Machine-learning estimates, not calculations

Calculations on the O_As–Se_As complex in cubic gallium arsenide with ML-predicted DFT-HSE06 (remark: shallow levels aren't counted) yield a (0/2+) level relative to the valence band maximum of 0.54 eV. With estimated DFT-HSE06, we obtain for the Sn_Hf–Y_Hf complex in ferroelectric orthorhombic hafnium oxide (remark: shallow levels aren't counted) a (3−/−) level relative to the valence band maximum of 4.8 eV. Calculations on Ag on Si's site next to O on Si's site in 4H-SiC (space group P63mc) with surrogate DFT-HSE06 (remark: shallow levels aren't counted) yield a (3−/2−) level relative to the valence band maximum of 2.68 eV. With surrogate DFT-HSE06, we obtain for the Nb_Si–N_i complex in alpha-quartz silica (space group P3221) (remark: shallow levels aren't counted) a (+/2+) level relative to the valence band maximum of 0.95 eV. With estimated DFT-HSE06, we obtain for the Cl_N–Sc_Ga complex in α-gallium nitride (remark: shallow levels aren't counted) a (0/2+) level relative to the valence band maximum of 3.01 eV. With estimated DFT-HSE06, we obtain for the Be_In–Ti_In complex in bixbyite indium oxide (remark: shallow levels aren't counted) a (0/+) level relative to the valence band maximum of 0.86 eV. Calculations on the C_Al–Cu_i complex in corundum (alumina) with surrogate DFT-HSE06 (remark: shallow levels aren't counted) yield a (3+/4+) level relative to the valence band maximum of 0.51 eV. Calculations on the Ru_Si–Zn_Si complex in c-silicon with ML-predicted DFT-HSE06 (remark: shallow levels aren't counted) yield a (0/+) level relative to the valence band maximum of 0.08 eV.